Machine-learning estimates, not calculations

W migration by the interstitial mechanism in HfO2 (Pca21) (polar orthorhombic, charge +1) was studied in ML-estimated r²SCAN, where its migration barrier equals 2.53 eV.
Chromium hopping between interstitial positions in diamond-cubic Ge (Fd-3m, #227) (neutral charge state) was studied in estimated HSE06, where its migration barrier equals 0.63 eV.
Chlorine hopping between interstitial positions in anatase TiO2 (I41/amd, #141) (3+ charge state) was studied in ML-r²SCAN, where its migration barrier equals 1.44 eV.
Within ML-predicted r²SCAN, calcium hopping between interstitial positions in rutile GeO2 (P42/mnm, #136) (2+ charge state) is found to have a migration barrier of 0.43 eV.
N migration by the interstitial mechanism in ZrO2 (P42/nmc) (tetragonal, charge -1) was studied in ML-predicted r²SCAN, where its migration barrier equals 1.24 eV.
Within ML-r²SCAN, Cu migration by the vacancy mechanism in SiC (F-43m) (3C, on Si's site, paired with a vacancy of Si, charge +1) is found to have a migration barrier of 4.38 eV.
Within surrogate r²SCAN, migration of the F_S–V_S pair in zinc-blende ZnS (F-43m, #216) (3+ charge state) is found to have a migration barrier of 1.56 eV.